Surrogate-model predictions

* zinc oxide, Cl-on-O substitution complexed with the Li interstitial (Cl$_{O}$–Li$_{i}$): ML-predicted hybrid DFT (HSE06) binding energy (positive if they attract) (between neutral defects) -0.43 eV
* aluminum nitride, Cl interstitial complexed with the Cl interstitial (Cl$_{i}$–Cl$_{i}$): ML-hybrid DFT (HSE06) (remark: shallow levels aren't counted) transition level below conduction band (0/-2) 1.67 eV